# Neural-network predictions for real and hypothetical materials

[ML-r2SCAN with HSE06 band edges] palladium diarsenide/InGaAs2(001) (remark: this method failed a lab check): φ_Bn = 0.2 eV
[ML-r2SCAN with HSE06 band edges] palladium monotelluride/SiGe(001) (remark: this method failed a lab check): φ_Bn = 0.8 eV
[ML-r2SCAN with HSE06 band edges] YPb2/4H-SiC(0001) (remark: this method failed a lab check): φ_Bn = 1.4 eV
[ML-r2SCAN with HSE06 band edges] Y5Ge3/zinc selenide (001) (remark: this method failed a lab check): φ_Bn = 0.4 eV
[ML-r2SCAN with HSE06 band edges] Hf3Si2 on β-Ga2O3(001) (remark: this method failed a lab check): φ_Bn = -0.1 eV
[ML-r2SCAN with HSE06 band edges] TiIr/β-Ga2O3(001) (remark: this method failed a lab check): φ_Bn = 0.0 eV
[ML-r2SCAN with HSE06 band edges] HfOs/silicon(111), with segregated La (remark: this method failed a lab check): φ_Bn = 0.3 eV
[ML-r2SCAN with HSE06 band edges] copper dialuminide/silicon(110), with segregated Ga (remark: this method failed a lab check): φ_Bn = 0.6 eV
[ML-r2SCAN with HSE06 band edges] indium bismuthide/AlGaAs2(001) (remark: this method failed a lab check): φ_Bn = 1.2 eV
[ML-r2SCAN with HSE06 band edges] HfZn2 on Ge(001) (remark: this method failed a lab check): φ_Bn = 0.4 eV
[ML-r2SCAN with HSE06 band edges] tantalum hemicarbide/boron arsenide (001) (remark: this method failed a lab check): φ_Bn = 1.1 eV
[ML-r2SCAN with HSE06 band edges] Nb3In/zinc oxide (10-10) (remark: this method failed a lab check): φ_Bn = -0.1 eV
[ML-r2SCAN with HSE06 band edges] Ru2P on F-terminated diamond(001) (remark: this method failed a lab check): φ_Bn = 1.6 eV
[ML-r2SCAN with HSE06 band edges] Pd3B/Ga2AsP(001) (remark: this method failed a lab check): φ_Bn = 1.2 eV
[ML-r2SCAN with HSE06 band edges] ZrZn/gallium nitride (0001) (remark: this method failed a lab check): φ_Bn = 0.7 eV
[ML-r2SCAN with HSE06 band edges] holmium/zinc oxide (000-1) (remark: this method failed a lab check; 4f levels left out): φ_Bn = -0.1 eV
[ML-r2SCAN with HSE06 band edges] ditantalum silicide/β-Ga2O3(010) (remark: this method failed a lab check): φ_Bn = 0.3 eV
[ML-r2SCAN with HSE06 band edges] tetraberyllium boride/boron arsenide (001) (remark: this method failed a lab check): φ_Bn = 1.1 eV
[ML-r2SCAN with HSE06 band edges] Zr3Au on β-Ga2O3(010) (remark: this method failed a lab check): φ_Bn = 0.1 eV
[ML-r2SCAN with HSE06 band edges] niobium digermanide/H-terminated diamond(110) (remark: this method failed a lab check): φ_Bn = 4.9 eV
[ML-r2SCAN with HSE06 band edges] WNi4/silicon(001) (remark: this method failed a lab check): φ_Bn = 0.5 eV
[ML-r2SCAN with HSE06 band edges] ZrVSi/zinc oxide (0001) (remark: this method failed a lab check): φ_Bn = -0.8 eV
[ML-r2SCAN with HSE06 band edges] ZrPd3 on c-BN(001) (remark: this method failed a lab check): φ_Bn = 3.4 eV
[ML-r2SCAN with HSE06 band edges] Y5Si3/N-terminated diamond(001) (remark: this method failed a lab check): φ_Bn = 3.5 eV
[ML-r2SCAN with HSE06 band edges] gadolinium monosilicide/β-Ga2O3(001) (remark: this method failed a lab check; 4f levels left out): φ_Bn = -0.1 eV
[ML-r2SCAN with HSE06 band edges] Hf5Si3/AlGaN2(0001) (remark: this method failed a lab check): φ_Bn = 0.7 eV
[ML-r2SCAN with HSE06 band edges] Au2Bi/aluminum nitride (10-10) (remark: this method failed a lab check): φ_Bn = 2.9 eV
[ML-r2SCAN with HSE06 band edges] Zr3In on CdTe(001) (remark: this method failed a lab check): φ_Bn = 0.3 eV
[ML-r2SCAN with HSE06 band edges] Ti2Ga/3C-SiC(110) (remark: this method failed a lab check): φ_Bn = 0.3 eV
[ML-r2SCAN with HSE06 band edges] iridium oxide/Cd2SeTe(110) (remark: this method failed a lab check): φ_Bn = 0.2 eV
[ML-r2SCAN with HSE06 band edges] PdBi2/6H-SiC(000-1) (remark: this method failed a lab check): φ_Bn = 1.1 eV
[ML-r2SCAN with HSE06 band edges] Mo3Ge/α-Ga2O3(11-20) (remark: this method failed a lab check): φ_Bn = 0.6 eV